To the reader: each result here is what a machine-learned model estimates the named functional would give, not a calculation or measurement. Some random noise has been added.

The ML-estimated r2SCAN+rVV10 relaxed separation work for the Ag(001)/polar orthorhombic hafnia-type ZrO2(100) stack with a sheet density of 9.7e14 chlorine atoms per cm² between the layers (remark: this method failed a lab check: a work of adhesion's change between two substrates) is 0.4 J/m2.
ML-estimated r2SCAN+rVV10 predicts the work of separation for W(110) deposited over 1.3e15 nitrogen atoms per square centimetre on LaScO3(100) (remark: this method failed a lab check: a work of adhesion's change between two substrates) to be 0.47 J/m2.
For a system consisting of Sr(111) deposited over 9.8e14 atoms/cm² of sulfur on N-terminated Ta2N(-12-11) (remark: not checked against measurements), the ML-estimated r2SCAN impurity-modified work of separation is 0.6 J/m2.
Estimated interfacial work of separation (both surfaces relaxed, impurity retained by the one that binds it more strongly) for Bi(0001) on V-terminated VB2(0001) with carbon at 1.43 monolayer coverage trapped beneath the film (remark: not checked against measurements) (ML-estimated r2SCAN): about 0.8 J/m2.
The ML-estimated r2SCAN value of the relaxed separation energy per unit area for the Au(111)/B-terminated ReB2(0001) interface after the addition of a sheet density of 9.8e14 nitrogen atoms per cm² (remark: not checked against measurements) is about 0.1 J/m2.
The predicted film-substrate work of separation (including relaxation, with the impurity remaining on the surface where it is more stable) for the Ni(111)/rock salt-type TaN(001) junction incorporating 0.17 ML of sulfur (remark: this method has passed no lab check, and failed one on pairs that react), using ML-estimated r2SCAN+rVV10, is 2.2 J/m2.
The relaxed separation work (lower of the values for leaving the impurity on the film or on the substrate) that ML-estimated r2SCAN assigns to the In(101)/tetragonal zirconia-type ZrO2(001) interface with 6.8e14 atoms/cm² of titanium (remark: not checked against measurements) is 1.6 J/m2.
